Predictions of a model fitted to DFT for real and hypothetical materials:

crystal; symmetry; theory; result
Al2PtLa2; C2/m; ML-r²SCAN; lowest principal unscreened plasma frequency 2.12 eV
Cd3B4F12O3; Cmc2_1; ML-r²SCAN; maximum shear piezoelectric coefficient d 9.6 pC/N